# ML estimates for materials that may not exist (not first-principles results)

ML-r2SCAN+rVV10 run on amorphous 75SiO2·25Sc2O3 (remark: a learned potential made the glass) finished: E_form = -3.26 eV/atom
ML-r2SCAN+rVV10 run on amorphous 44.7Al2O3·37.4SiO2·17.9Y2O3 (remark: a learned potential made the glass) finished: E_form = -3.31 eV/atom
ML-r2SCAN+rVV10 run on amorphous 49.3Al2O3·50.7TiO2 (remark: a learned potential made the glass) finished: E_form = -3.25 eV/atom
ML-r2SCAN+rVV10 run on amorphous In7Ge10Te83 (remark: a learned potential made the glass) finished: E_form = 0.03 eV/atom
ML-r2SCAN+rVV10 run on amorphous Te61H39 (mass density 1.626 g cm⁻³) (remark: a learned potential made the glass) finished: E_form = 0.10 eV/atom
ML-DFT (r2SCAN) run on amorphous Co78B14Zr8 (remark: a learned potential made the glass) finished: E_form = -0.01 eV/atom
ML-DFT (r2SCAN) run on amorphous Zr71C29 (remark: a learned potential made the glass) finished: E_form = -0.35 eV/atom
ML-r2SCAN+rVV10 run on amorphous P0.57Si0.43O1.662N0.415 (remark: a learned potential made the glass) finished: E_form = -2.22 eV/atom
ML-r2SCAN+rVV10 run on amorphous Ni71W29 oxide (remark: a learned potential made the glass) finished: E_form = -1.86 eV/atom
ML-r2SCAN+rVV10 run on amorphous 89.4GeO2·6.4Bi2O3·4.3SrO (remark: a learned potential made the glass) finished: E_form = -1.73 eV/atom
ML-r2SCAN+rVV10 run on amorphous Al67Si28B5 oxynitride with 50% N (remark: a learned potential made the glass) finished: E_form = -2.12 eV/atom
ML-r2SCAN+rVV10 run on amorphous 85.7ZrO2·14.3P2O5 (remark: a learned potential made the glass) finished: E_form = -3.35 eV/atom
ML-r2SCAN+rVV10 run on amorphous 42.6B2O3·37.2SiO2·12.4Al2O3·7.8HfO2 (remark: a learned potential made the glass) finished: E_form = -2.79 eV/atom
ML-r2SCAN+rVV10 run on amorphous In83Ge3Se14 (remark: a learned potential made the glass) finished: E_form = -0.08 eV/atom
ML-r2SCAN+rVV10 run on amorphous 89.8ZrO2·8.2SiO2·2La2O3 (remark: a learned potential made the glass) finished: E_form = -3.62 eV/atom
ML-r2SCAN+rVV10 run on amorphous Sn69Hf17In10Ga4 oxide (remark: a learned potential made the glass) finished: E_form = -2.09 eV/atom
ML-r2SCAN+rVV10 run on amorphous Si55P34Y11 oxide (remark: a learned potential made the glass) finished: E_form = -2.84 eV/atom
ML-r2SCAN+rVV10 run on amorphous 59Y2O3·41La2O3 (remark: a learned potential made the glass) finished: E_form = -3.74 eV/atom
ML-r2SCAN+rVV10 run on amorphous B45Ir38La17 oxide (remark: a learned potential made the glass) finished: E_form = -2.32 eV/atom
ML-r2SCAN+rVV10 run on amorphous Si3Te82Se15 (remark: a learned potential made the glass) finished: E_form = 0.10 eV/atom
ML-r2SCAN+rVV10 run on amorphous In68Sn17Si15 oxide (remark: a learned potential made the glass) finished: E_form = -1.97 eV/atom
ML-r2SCAN+rVV10 run on amorphous Ta60Pt33Na7 oxide (remark: a learned potential made the glass) finished: E_form = -2.52 eV/atom
ML-DFT (r2SCAN) run on Fe90Co3B4P3 glass (remark: a learned potential made the glass) finished: E_form = 0.07 eV/atom
ML-r2SCAN+rVV10 run on amorphous Sb36In28Sn22Hf14 oxide (remark: a learned potential made the glass) finished: E_form = -1.99 eV/atom